Rough figures, taken from calculations and perturbed at random.

The approximate r2SCAN (VASP, relaxed, k points: 4) bulk-to-site segregation energy for P for Si in plane 2 (site 3, with 1 Ti, 2 Ge and 2 Si as neighbours) at a contact of amorphous Ti0.62(Si,Ge)0.38 on Si0.5Ge0.5, sample 2 is -0.3 eV.
The predicted bulk-to-site segregation energy for the gallium dopant replacing silicon at film site 10, next to 7 Ni and 2 Si atoms, in sample 3 of an amorphous Ni0.50Si0.50 contact to silicon, using approximate r2SCAN (VASP, relaxed), is about -0.91 eV.
The approximate r2SCAN (VASP, unrelaxed, k points: 4, spin orbit: False) functional places the bulk-to-site segregation energy for the Sn-on-Si defect in atomic layer 3 (site 3, next to 4 Si atoms) of the Si/amorphous Ni0.50Si0.50 junction, sample 4 at about 0.0 eV.
When B_Si in the film at the a-Ti0.50(Si,Ge)0.50/Si0.5Ge0.5 interface (sample 4, site 4, neighbors: 3 Ti, 2 Ge, 2 Si) is treated with approximate r2SCAN (VASP, relaxed, k points: 4), the bulk-to-site segregation energy is -0.59 eV.
Q: What is the approximate HSE06 with spin–orbit coupling bulk-to-site segregation energy for B for Si in plane 5 (site 3, with 4 Si as neighbours) at a contact of amorphous Ti0.50Si0.50 on Si, sample 6? A: -0.9 eV.
The approximate r2SCAN (VASP, relaxed) value of the bulk-to-site segregation energy for the Sb-on-Si defect in atomic layer 4 (site 1, next to 4 Si atoms) of the Si/amorphous Pt0.50Si0.50 junction, sample 1 is about -0.69 eV.
The table lists the approximate r2SCAN (Ansatz, on VASP's structure, k points: 4, spin orbit: False) bulk-to-site segregation energy for the As-on-Si defect in atomic layer 2 (site 4, next to 4 Si atoms) of the Si/amorphous Pt0.50Si0.50 junction, sample 2 as -0.97 eV.
For a system consisting of the B-on-Si defect in atomic layer 3 (site 2, next to 4 Si atoms) of the Si/amorphous Ti0.50Si0.50 junction, sample 22, the approximate HSE06 (VASP, unrelaxed) bulk-to-site segregation energy is -0.59 eV.
The short answer is that the approximate r2SCAN (VASP, relaxed) bulk-to-site segregation energy for the S-doped a-Ti0.50(Si,Ge)0.50/Si0.5Ge0.5 contact (sample 2, dopant on Ge site 3 in plane 1, next to 3 Ti, 2 Ge and 1 Si) is -1.89 eV.
The short answer is that the approximate HSE06 (Ansatz, unrelaxed, k points: 2, spin orbit: False) bulk-to-site segregation energy for Sb for Si in plane 5 (site 1, with 4 Si as neighbours) at a contact of amorphous Ti0.50Si0.50 on Si, sample 14 is -0.2 eV.
Applied to the Sb dopant occupying Si site 4 in plane 2 of an amorphous Ni0.50Si0.50 contact to Si (2 Ni and 3 Si nearest neighbors, sample 1), approximate r2SCAN (VASP, relaxed) gives the bulk-to-site segregation energy as -0.43 eV.
What does approximate r2SCAN (VASP, relaxed, force limit: 0.01, spin orbit: False) give for the bulk-to-site segregation energy of the In-on-Si defect in atomic layer 2 (site 4, next to 4 Si atoms) of the Si/amorphous Ti0.33Si0.67 junction, sample 3? -1.19 eV.
